Estimates for ideal, clean interfaces

estimated r2SCAN+rVV10 gives the pyrochlore Bi₂Ir₂O₇(100)/monoclinic NbSe₃(001) interface a work of separation W_sep of 0.7 J/m².

estimated r2SCAN+rVV10 predicts that the MgCu2-type ZrW₂(111)/cubic BaO(100) interface (remark: this method failed a lab check: work of separation) has a work of separation W_sep of 1.46 J/m².

estimated r2SCAN+rVV10 predicts that the cubic Ti₂C(111)/cubic Cu₃Au(111) interface has a work of separation W_sep of 4.12 J/m².

estimated r2SCAN+rVV10 gives the orthorhombic SrSn(010)/orthorhombic La₃TaO₇(110) interface (remark: this method failed a lab check: work of separation) a work of separation W_sep of 0.97 J/m².

estimated r2SCAN+rVV10 predicts that the trigonal Sb₂Te(0001)/rhombohedral CrBr₃(0001) interface (remark: this method failed a lab check: work of separation) has a work of separation W_sep of 0.24 J/m².

estimated r2SCAN+rVV10 gives the orthorhombic Pd₇Se₄(100)/orthorhombic ScGe(111) interface a work of separation W_sep of 2.36 J/m².

estimated r2SCAN+rVV10 predicts that the cubic SrMg(111)/cubic TiRu(100) interface has a work of separation W_sep of 3.09 J/m².

estimated r2SCAN+rVV10 gives the monoclinic TiS₃(101̄)/cubic Ge(111) interface a work of separation W_sep of 0.92 J/m².

estimated r2SCAN+rVV10 gives the tetragonal CuAl₂(110)/cubic KCl(110) interface (remark: this method failed a lab check: work of separation) a work of separation W_sep of 0.36 J/m².

estimated r2SCAN+rVV10 predicts that the orthorhombic PtSi(100)/rhombohedral double perovskite Ba₂BiSbO₆(0001) interface (remark: this method failed a lab check: work of separation) has a work of separation W_sep of 1.94 J/m².

estimated r2SCAN+rVV10 gives the hexagonal AuSn(101̄1)/rhombohedral BaTiF₆(112̄0) interface (remark: this method failed a lab check: work of separation) a work of separation W_sep of 0.32 J/m².

estimated r2SCAN+rVV10 gives the B1 KF(100)/monoclinic ZrSe₃(001) interface a work of separation W_sep of 0.23 J/m².

estimated r2SCAN+rVV10 predicts that the orthorhombic PdSi(101)/TiO₂(110) (P4₂/mnm) interface (remark: this method failed a lab check: work of separation) has a work of separation W_sep of 0.99 J/m².

estimated r2SCAN+rVV10 gives I4/mmm MoSi2(001) on Fm-3m ErSb(100) a work of separation W_sep of 1.59 J/m².

estimated r2SCAN+rVV10 gives the anti-ThCr2Si2-type Gd₂BiO₂(001)/CrB-type NiB(110) interface a work of separation W_sep of 2.98 J/m².

estimated r2SCAN+rVV10 predicts that the TiSi₂(010) (Cmcm)/face-centered cubic Pt(100) interface has a work of separation W_sep of 5.13 J/m².

estimated r2SCAN+rVV10 gives the orthorhombic TiSi(001)/rhombohedral MgPSe₃(0001) interface (remark: this method failed a lab check: work of separation) a work of separation W_sep of 0.73 J/m².

estimated r2SCAN+rVV10 predicts that Pm-3m TaIr3(100) on Pnma TiSi(110) has a work of separation W_sep of 4.66 J/m².

estimated r2SCAN+rVV10 gives the pyrochlore Bi₂Ir₂O₇(111)/trigonal Ge₂Sb₂Te₅(0001) interface (remark: this method failed a lab check: work of separation) a work of separation W_sep of 0.84 J/m².

estimated r2SCAN+rVV10 predicts that the trigonal TiTe₂(0001)/orthorhombic Fe₃Al₂Si₄(010) interface has a work of separation W_sep of 0.95 J/m².

estimated r2SCAN+rVV10 predicts that the A15 W(110)/monoclinic NbSb₂(101̄) interface has a work of separation W_sep of 2.59 J/m².

estimated r2SCAN+rVV10 gives I4/mcm Ta2Ni(211) on Cmcm Pd3S(110) a work of separation W_sep of 4.81 J/m².

estimated r2SCAN+rVV10 predicts that Pnnm NiSb2(010) on P6/mmm SrAg5(11-21) has a work of separation W_sep of 1.48 J/m².

estimated r2SCAN+rVV10 predicts that Im-3m Mo(100) on Fm-3m HoTe(100) has a work of separation W_sep of 2.68 J/m².